cubic intermetallic Nb3Co in Pm-3n, #223; ML-r²SCAN; bulk elastic modulus 183 GPa
Ba3Sr16Tl8Zn5 in P3m1; ML-r²SCAN; ħω_p 1.1 eV